formula  symmetry  functional  result
Sr2Ag3NbO6  C2/m, #12  ML-r2SCAN  average ħω_LO 54.2 meV
Mo5Al4  P63/mcm, #193  ML-r2SCAN  elastic stiffness C11 331 GPa